Approximate values from a learned model for materials that may not exist (not simulated directly)

When Fe(110) on top of ZnF2(100) is calculated with ML-r2SCAN+rVV10 with HSE06 band edges, the barrier height Φ_Bn is 1.75 eV.
We ran ML-r2SCAN+rVV10 with HSE06 band edges on Sn(100) on top of KCl(110) and found that its barrier height Φ_Bn is 2.94 eV.
We ran ML-r2SCAN+rVV10 with HSE06 band edges on Cd(0001) on top of BaF2(110) and found that its barrier height Φ_Bn is 3.46 eV.
When Bi(0001) on top of corundum-structured In2O3(01−12) is calculated with ML-r2SCAN+rVV10 with HSE06 band edges, the barrier height Φ_Bn is 0.05 eV.